Task: estimate the ML-r2SCAN result for LaMgSi4 [No. 185].
Answer: bulk modulus B 72 GPa

Q: What does ML-r²SCAN+rVV10 give for a dilute Y impurity in bismuth (Bi) [No. 166]?
A: The heat of solution with respect to the pure elemental solute is -0.85 eV.